Neural-network predictions for possibly hypothetical materials (not first-principles results).

## BaGa2Sb2O7 (110) (P422)
ML-r2SCAN+rVV10 results
ionization potential: 5.72 eV

## monoclinic Y2SiO5(10-1)/cubic BeSe(110)
ML-r2SCAN+rVV10 with HSE06 band edges results
valence offset (film less substrate): -2.91 eV